Rough figures, taken from calculations and perturbed at random

According to approximate DFT-HSE06, Ge on La's site next to interstitial O in hexagonal La2O3 in P-3m1 has a triple donor level (3+/2+) below E_c of 4.37 eV.
At the approximate DFT-HSE06 level, a defect pair of lanthanum incorporated on the hafnium sublattice and gallium incorporated on the hafnium sublattice in ordered Hf₀.₅Zr₀.₅O₂ in #7 (chemically ordered alloy) (remark: the host may rearrange around Ga_Hf–La_Hf(+1); a lower state of Ga_Hf–La_Hf(+1) may be missing; the host may rearrange around Ga_Hf–La_Hf(0)) shows a donor level (+/0) below E_c of 4.61 eV.